{"formula": "CdPbSbP", "sg": "#139", "case": "(110) slab", "xc": "ML-RPBE", "RPBE ΔE_ads(*N) [eV]": 0.9}
{"formula": "Ac4Ni3O10", "sg": "Cmce", "case": "(010) surface", "xc": "an ML model of the study of adsorption in HSE06 (starting from r2SCAN's structures)", "oxygen adsorption energy calculated with the HSE06 hybrid functional [eV]": 2.6}
{"formula": "La15Hf5Ta12Be8", "sg": "Pbcm", "case": "(011) surface", "xc": "ML-RPBE", "RPBE ΔE_ads(*N) [eV]": -2.6}
{"formula": "manganese iron phosphide (MnFeP2)", "sg": "#26", "case": "(120) slab", "xc": "ML-r2SCAN meta-GGA", "adsorption energy E_ads of H at the r2SCAN level [eV]": -0.3}
{"formula": "yttrium hafnium boride (YHfB4)", "sg": "#47", "case": "(100) slab", "xc": "ML-RPBE", "RPBE ΔE_ads(*H) [eV]": -1.1}
{"formula": "yttrium hydride (Y3H5)", "sg": "#12", "case": "(001) slab", "xc": "an ML model of the study of adsorption in HSE06+D4 (starting from r2SCAN's structures)", "HSE06-D4 adsorption energy of CO [eV]": -2.0}
{"formula": "scandium aluminum oxide (Sc6Al2O)", "sg": "#225", "case": "(110) slab", "xc": "ML-r2SCAN meta-GGA", "adsorption energy E_ads of H at the r2SCAN level [eV]": -1.3}
{"formula": "lutetium silver sulfide (LuAgS2)", "sg": "#166", "case": "(0001) slab", "xc": "ML-RPBE", "RPBE ΔE_ads(*O) [eV]": 2.3}
{"formula": "Ba9Y10Al12Zn9Ru", "sg": "#51", "case": "(100) slab", "xc": "ML-RPBE", "RPBE adsorption energy of CO [eV]": -1.5}
{"formula": "calcium rhenium germanide (Ca2Re3Ge5)", "sg": "#15", "case": "(010) slab", "xc": "an ML model of the study of adsorption in HSE06 (starting from r2SCAN's structures)", "hydrogen adsorption energy calculated with the HSE06 hybrid functional [eV]": -0.6}
{"formula": "NbAl2C3", "sg": "R-3m", "case": "(10-11) surface", "xc": "an ML model of the study of adsorption in HSE06+D4 (starting from r2SCAN's structures)", "HSE06-D4 adsorption energy of CH3 [eV]": -0.5}
{"formula": "Sc3Hf3Ru8Bi2", "sg": "Pm-3m", "case": "(110) surface", "xc": "ML-RPBE", "RPBE ΔE_ads(*N) [eV]": -1.3}
{"formula": "intermetallic Ti8WIn3", "sg": "#123", "case": "(001) slab", "xc": "an ML model of the study of adsorption in HSE06 (starting from r2SCAN's structures)", "HSE06 adsorption energy of HCOO [eV]": -3.5}
{"formula": "intermetallic ZrFeSn2", "sg": "#63", "case": "(011) slab", "xc": "ML-RPBE", "RPBE adsorption energy of OH [eV]": -1.0}
{"formula": "Ba3Fe2S6", "sg": "I4/mmm", "case": "(001) surface", "xc": "an ML model of the study of adsorption in HSE06 (starting from r2SCAN's structures)", "HSE06 adsorption energy of H2O [eV]": -0.4}
{"formula": "intermetallic Dy2Rh2Be", "sg": "#15", "case": "(010) slab", "xc": "ML-r2SCAN meta-GGA", "adsorption energy E_ads of O at the r2SCAN level [eV]": -2.7}